Estimates for ideal, clean interfaces

At the ML-estimated r2SCAN+rVV10 level, the HfB2(0001)/V3B2(110) interface shows a work of separation of 7.23 J/m².
According to ML-estimated r2SCAN+rVV10, Pa-3 RuTe2(100) on P63/m LaBr3(11-20) has a work of separation of 0.53 J/m².
At the ML-estimated r2SCAN+rVV10 level, Fm-3m TiC(100) on Pm-3m HoMg(100) shows a work of separation of 2.45 J/m².
According to ML-estimated r2SCAN+rVV10, the Ta3B2(100)/BeSe(110) interface (remark: this method failed a lab check: work of separation) has a work of separation of 1.45 J/m².
According to ML-estimated r2SCAN+rVV10, the NiGe(001)/CuGaSe2(101) interface (remark: this method failed a lab check: work of separation) has a work of separation of 1.37 J/m².
At the ML-estimated r2SCAN+rVV10 level, F-43m GaN(111)B on P-31m BaSb2O6(11-20) shows a work of separation of 2.24 J/m².
According to ML-estimated r2SCAN+rVV10, the HoTl(111)/Li2AgSb(110) interface (remark: this method failed a lab check: work of separation) has a work of separation of 1.38 J/m².
According to ML-estimated r2SCAN+rVV10, Au(111) on an Al-ended LiAlO2(101) substrate (remark: this method failed a lab check: a work of adhesion's change between two substrates) has a work of separation of 0.82 J/m².
According to ML-estimated r2SCAN+rVV10, the ErSb(100)/LaNi2(110) interface has a work of separation of 1.91 J/m².
According to ML-estimated r2SCAN+rVV10, Ti(0001) on a PbWO4(001) substrate (remark: this method failed a lab check: a work of adhesion's change between two substrates) has a work of separation of 3.11 J/m².
According to ML-estimated r2SCAN+rVV10, the V2GaC(10-10)/Mo(110) interface has a work of separation of 2.89 J/m².
At the ML-estimated r2SCAN+rVV10 level, the SiO2(001) [I-42d]/Ba3SiO5(112) interface shows a work of separation of 1.52 J/m².